Estimated by a model fitted to DFT

orthorhombic Ba3P4(010)/tetragonal GdVO4(100) by estimated r2SCAN+rVV10 => work of interfacial separation 0.8 J/m2
C2/m Nb6C5(021) on Pm-3m ScPt(110) by estimated r2SCAN+rVV10 => work of interfacial separation 3.1 J/m2
cubic LiAlGe(110)/hexagonal InN(11-20) by estimated r2SCAN+rVV10 => work of interfacial separation 1.6 J/m2
hexagonal AuSn(0001)/hexagonal NiSb(10-11) by estimated r2SCAN+rVV10 => work of interfacial separation 2.1 J/m2
tetragonal Ga2AsP(001) [zincblende (100)]/cubic AlP(110) by estimated r2SCAN+rVV10 => work of interfacial separation 1.2 J/m2
monoclinic MoTe2(001)/cubic C(100) by estimated r2SCAN+rVV10 (remark: this method failed a lab check: work of separation) => work of interfacial separation 0.9 J/m2
cubic Pt(111)/tetragonal SrTiN2(001) by estimated r2SCAN+rVV10 (remark: this method failed a lab check: work of separation) => work of interfacial separation 1.5 J/m2
I41/amd Sn(100) on Fm-3m RbH(110) by estimated r2SCAN+rVV10 (remark: this method failed a lab check: work of separation) => work of interfacial separation 0.6 J/m2
hexagonal YB2(10-11)/cubic K2PtCl6(110) by estimated r2SCAN+rVV10 (remark: this method failed a lab check: work of separation) => work of interfacial separation 1.8 J/m2
tetragonal TiAl(101)/cubic Ag(110) by estimated r2SCAN+rVV10 => work of interfacial separation 2.4 J/m2
rhombohedral MoB2(01-12)/hexagonal Ti2InN(0001) by estimated r2SCAN+rVV10 => work of interfacial separation 4.4 J/m2
P63/mmc Ti2AlN(10-10) on Cmcm TaB(111) by estimated r2SCAN+rVV10 => work of interfacial separation 2.6 J/m2
cubic ScSb(100)/tetragonal Ta2B(001) by estimated r2SCAN+rVV10 => work of interfacial separation 3.3 J/m2
P63/mmc Ru(10-10) on P63/mmc Hf2S(10-12) by estimated r2SCAN+rVV10 => work of interfacial separation 4.6 J/m2
cubic Ta3Al2C(110)/tetragonal Bi2MgO6(110) by estimated r2SCAN+rVV10 (remark: this method failed a lab check: work of separation) => work of interfacial separation 7.8 J/m2
hexagonal ZrTe(10-10)/cubic CoSi2(110) by estimated r2SCAN+rVV10 => work of interfacial separation 1.1 J/m2
Fd-3m NdMg2(111) on Cmcm DyCl3(001) by estimated r2SCAN+rVV10 (remark: this method failed a lab check: work of separation) => work of interfacial separation 1.2 J/m2
tetragonal ZnIn2Se4(100)/tetragonal ZnGeAs2(100) by estimated r2SCAN+rVV10 => work of interfacial separation 1.4 J/m2
tetragonal LaOF(101)/tetragonal PbClF(001) by estimated r2SCAN+rVV10 => work of interfacial separation 0.4 J/m2
Ru(0001) in contact with MgCO3(10−14) (calcite structure) by estimated r2SCAN+rVV10 (remark: this method failed a lab check: a work of adhesion's change between two substrates) => work of separation (WoS) 0.7 J/m2
cubic PtIn2(111)/monoclinic TiO(20-1) by estimated r2SCAN+rVV10 => work of interfacial separation 1.7 J/m2
Hf(0001) in contact with Ta-terminated Ta2N(10−11) (ε-Fe2N structure) by estimated r2SCAN+rVV10 (remark: this method has passed no lab check, and failed one on pairs that react) => work of separation (WoS) 4.5 J/m2
Pt(001) on Sc-ended ScB2(11−21) (aluminium diboride structure) by estimated r2SCAN+rVV10 (remark: this method has passed no lab check, and failed one on pairs that react) => work of separation (WoS) 4.5 J/m2
Co(0001) in contact with Ta-terminated TaB2(0001) (aluminium diboride structure) by estimated r2SCAN+rVV10 (remark: this method has passed no lab check, and failed one on pairs that react) => work of separation (WoS) 5.3 J/m2